Estimated by a model fitted to DFT

According to ML-predicted r2SCAN+rVV10, RbHoO2(10-14) covered by RuAl(110) (remark: this method failed a lab check: work of separation) has a work of separation of 1.01 J/m².

At the ML-predicted r2SCAN+rVV10 level, P-6m2 NbN(10-10) on Pnma NiSi(111) shows a work of separation of 2.41 J/m².

According to ML-predicted r2SCAN+rVV10, Ba2ZrO4(001) covered by IrSi(101) (remark: this method failed a lab check: work of separation) has a work of separation of 1.53 J/m².

According to ML-predicted r2SCAN+rVV10, Pb2ZrTiO6(100) [perovskite (110)] covered by Ag3PO4(110) has a work of separation of 1.38 J/m².

At the ML-predicted r2SCAN+rVV10 level, P-62m CaAgP(0001) on Fm-3m K2PdCl6(111) shows a work of separation of 1.51 J/m².

According to ML-predicted r2SCAN+rVV10, Pt(100) covered by PtSi(101) has a work of separation of 3.92 J/m².

At the ML-predicted r2SCAN+rVV10 level, SnSe(100) [Pnma] covered by YCo5(10-10) (remark: this method failed a lab check: work of separation) shows a work of separation of 2.05 J/m².

At the ML-predicted r2SCAN+rVV10 level, Bi2Se3(0001) covered by Ti5Te4(100) (remark: this method failed a lab check: work of separation) shows a work of separation of 0.26 J/m².

At the ML-predicted r2SCAN+rVV10 level, I41/a BaMoO4(101) on P-43m Cu3VS4(100) shows a work of separation of 0.75 J/m².

At the ML-predicted r2SCAN+rVV10 level, Ba2SnO4(001) covered by YPd3(100) (remark: this method failed a lab check: work of separation) shows a work of separation of 1.92 J/m².

According to ML-predicted r2SCAN+rVV10, AuSn(0001) covered by TbZn(111) has a work of separation of 3.11 J/m².

According to ML-predicted r2SCAN+rVV10, InSiTe3(0001) covered by Cs2ZrCl6(111) has a work of separation of 0.24 J/m².

According to ML-predicted r2SCAN+rVV10, Na2PtO2(001) covered by RuSi(100) has a work of separation of 1.1 J/m².

According to ML-predicted r2SCAN+rVV10, BeSe(111)A covered by V2O5(001) has a work of separation of 1.32 J/m².

According to ML-predicted r2SCAN+rVV10, I4/mcm Ir3Si(110) on I41/a SrMoO4(112) (remark: this method failed a lab check: work of separation) has a work of separation of 1.21 J/m².

According to ML-predicted r2SCAN+rVV10, ThOSe(001) covered by monoclinic MoO2(010) (remark: this method failed a lab check: work of separation) has a work of separation of 0.33 J/m².

According to ML-predicted r2SCAN+rVV10, Ga(010)/BiOCl(001) (remark: this method failed a lab check: a work of adhesion's change between two substrates) has a work of separation of 0.32 J/m².

According to ML-predicted r2SCAN+rVV10, Ta(110)/LaGaO3(120) (remark: this method failed a lab check: a work of adhesion's change between two substrates) has a work of separation of 2.61 J/m².

According to ML-predicted r2SCAN+rVV10, CuZn(110) on La2SiO5(−101) (X1 oxyorthosilicate structure) (remark: this method failed a lab check: a work of adhesion's change between two substrates) has a work of separation of 0.92 J/m².

According to ML-predicted r2SCAN+rVV10, AuSn(0001) covered by HfH2(101) has a work of separation of 2 J/m².

According to ML-predicted r2SCAN+rVV10, Sr(111)/N-terminated Ta2N(0001) (remark: this method has passed no lab check, and failed one on pairs that react) has a work of separation of 2.33 J/m².

At the ML-predicted r2SCAN+rVV10 level, CeO2(110) covered by Rh2P(110) (remark: this method failed a lab check: work of separation) shows a work of separation of 1.82 J/m².

At the ML-predicted r2SCAN+rVV10 level, Na4OI2(001) covered by YGe(111) (remark: this method failed a lab check: work of separation) shows a work of separation of 0.42 J/m².

At the ML-predicted r2SCAN+rVV10 level, P63/mmc Li3As(10-10) on R-3m RbLuS2(10-14) shows a work of separation of 0.54 J/m².